Values estimated by a neural network for possibly hypothetical materials (not simulated directly):

At the ML model of a dielectric-dependent hybrid+SOC level, the junction between LaScO3 and NaSbO3, pseudomorphic on AgSbO3(001) (remark: this method failed a lab check) shows an electron barrier from the first layer into the second of -3.62 eV.